Machine-learning estimates, not calculations

According to estimated r2SCAN+rVV10, the mullite-type Bi₂Al₄O₉ (010)/B1 NaI (110) interface has a work of separation (WoS) of 0.36 J/m².

At the estimated r2SCAN+rVV10 level, R-3m Y2C(10-14) on I41/a CaWO4(001) (remark: this method failed a lab check: work of separation) shows a work of separation (WoS) of 2.22 J/m².

At the estimated r2SCAN+rVV10 level, the CsCl-type TbZn (110)/orthorhombic Pd₃Te₂ (110) interface shows a work of separation (WoS) of 2.74 J/m².

According to estimated r2SCAN+rVV10, Fm-3m Al(100) on Pnma Ni2Si(101) has a work of separation (WoS) of 3.28 J/m².

At the estimated r2SCAN+rVV10 level, the tetragonal NiF₂ (100)/monoclinic Ta₂O₅ (110) interface shows a work of separation (WoS) of 0.96 J/m².

According to estimated r2SCAN+rVV10, the rhombohedral Ni₃Se₂ (10-11)/rhombohedral GeTe (11-20) interface (remark: this method failed a lab check: work of separation) has a work of separation (WoS) of 0.97 J/m².

According to estimated r2SCAN+rVV10, the B2 TbMg (100)/cubic SrTe (100) interface (remark: this method failed a lab check: work of separation) has a work of separation (WoS) of 0.91 J/m².

According to estimated r2SCAN+rVV10, the hexagonal Mg (0001)/orthorhombic SrSn (001) interface has a work of separation (WoS) of 0.95 J/m².

At the estimated r2SCAN+rVV10 level, Au (001) in contact with Al₂SiO₅ (001) (remark: this method failed a lab check: a work of adhesion's change between two substrates) shows an interfacial cleavage energy of 0.68 J/m².

At the estimated r2SCAN+rVV10 level, the cubic Nb₃Pt (100)/β-W (100) interface shows a work of separation (WoS) of 6.75 J/m².

According to estimated r2SCAN+rVV10, the cubic LaSn₃ (110)/rutile IrO₂ (100) interface has a work of separation (WoS) of 3.05 J/m².

At the estimated r2SCAN+rVV10 level, the tetragonal WSi₂ (001)/orthorhombic Ca₂SnO₄ (010) interface (remark: this method failed a lab check: work of separation) shows a work of separation (WoS) of 2.67 J/m².

According to estimated r2SCAN+rVV10, the hexagonal Hf₃Al₃C₅ (0001)/perovskite YScO₃ (001) interface (remark: this method failed a lab check: work of separation) has a work of separation (WoS) of 2.73 J/m².

According to estimated r2SCAN+rVV10, the hexagonal Hf₅Si₃ (10-10)/hexagonal Ru₇B₃ (11-20) interface has a work of separation (WoS) of 5.46 J/m².

According to estimated r2SCAN+rVV10, the cubic Nb₃Sn (111)/rhombohedral GeSb₂Te₄ (0001) interface (remark: this method failed a lab check: work of separation) has a work of separation (WoS) of 2.35 J/m².

According to estimated r2SCAN+rVV10, the tetragonal Ta₄N₅ (100)/orthorhombic BaZnOS (110) interface (remark: this method failed a lab check: work of separation) has a work of separation (WoS) of 2.24 J/m².